Crystal & Symmetry & Case & Method & Ionization potential [eV] \\
\hline
Ra4V9Ge2O27 & P21 & (101) surface, from the bulk band edges & ML-r2SCAN & 4.9 \\
orthorhombic H$_2$KO$_2$P & Pnma, #62 & (210) surface, from the bulk band edges & ML-r2SCAN & 6.6 \\
monoclinic mercury gadolinium ruthenium oxide (Hg$_2$GdRuO$_6$) & P2$_1$/c, #14 & (10$\bar{1}$) surface, from the bulk band edges & ML-r2SCAN & 5.7 \\
orthorhombic barium gallium oxide (BaGa$_2$O$_4$) & Amm2, #38 & (101) surface, from the bulk band edges & ML-HSE06 & 7.1 \\